Estimated by a model fitted to DFT

We ran ML-estimated DFT-HSE06 on a tellurium–manganese defect pair (Te(As)–Mnᵢ) in zincblende gallium monoarsenide and found that its association energy for Te(As)• + Mnᵢ• → (Te(As)–Mnᵢ)•• (positive means attraction) is -0.23 eV.
When a boron–cobalt defect pair (B(Al)–Coᵢ) in cubic aluminium arsenide is calculated with ML-predicted DFT-HSE06, the association energy for B(Al)× + Coᵢ× → (B(Al)–Coᵢ)× (positive means attraction) is 0.25 eV.